Surrogate-model predictions

P42/mnm GeO2(101) on P-31m PbSb2O6(11-20) by ML-predicted r2SCAN+rVV10 => work of separation 1.23 J/m²
film of ThNi₂(101̄1) (P6/mmm) on discandium carbide (011̄1) (P3̄m1) by ML-predicted r2SCAN+rVV10 => work of separation 2.36 J/m²
film of Mo₃B₂(100) (P4/mbm) on iron(110) (Im3̄m) by ML-predicted r2SCAN+rVV10 => work of separation 4.86 J/m²
CuPd(110) on Sr2TiO4(001) (K2NiF4 structure) by ML-predicted r2SCAN+rVV10 (remark: this method failed a lab check: a work of adhesion's change between two substrates) => work of separation 1.07 J/m²
film of beryllium selenide (111)A (F4̄3m) on zinc sulfide (101̄0) (P6₃mc) [4H polytype] by ML-predicted r2SCAN+rVV10 => work of separation 0.72 J/m²
film of BaAu₂P₄(001) (Fddd) on yttrium oxyfluoride (0001) (R3̄m) by ML-predicted r2SCAN+rVV10 => work of separation 0.29 J/m²
film of Zr₅Te₆(112̄0) (P3̄m1) on cesium hexachloroplumbate(IV) (110) (Fm3̄m) by ML-predicted r2SCAN+rVV10 (remark: this method failed a lab check: work of separation) => work of separation 1.47 J/m²
CuZn(110)/yttrium fluoride (010) interface by ML-predicted r2SCAN+rVV10 (remark: this method failed a lab check: a work of adhesion's change between two substrates) => work of separation 0.32 J/m²
film of diniobium carbide (100) (Pnma) on scandium antimonide (100) (Fm3̄m) by ML-predicted r2SCAN+rVV10 => work of separation 2.2 J/m²
sodium(110)/BaO-ended barium stannate (001) interface by ML-predicted r2SCAN+rVV10 (remark: this method failed a lab check: a work of adhesion's change between two substrates) => work of separation 0.53 J/m²
Pm-3m VRh3(100) on R-3m Bi2Te2Se(0001) by ML-predicted r2SCAN+rVV10 (remark: this method failed a lab check: work of separation) => work of separation 1.83 J/m²
Pm-3m KMgH3(110) on I-42d CuGaSe2(101) by ML-predicted r2SCAN+rVV10 => work of separation 0.92 J/m²
film of lutetium(0001) (P6₃/mmc) on iron(110) (Im3̄m) by ML-predicted r2SCAN+rVV10 => work of separation 3.92 J/m²
film of Nb₃S₄(101̄0) (P6₃/m) on TaNi₃(010) (Pmmn) by ML-predicted r2SCAN+rVV10 => work of separation 2.6 J/m²
film of indium(110) (I4/mmm) on ruthenium aluminide (110) (Pm3̄m) by ML-predicted r2SCAN+rVV10 => work of separation 2.81 J/m²
film of Ru₅Si₃(110) (Pbam) on LaZn₅(101̄0) (P6/mmm) by ML-predicted r2SCAN+rVV10 => work of separation 3.61 J/m²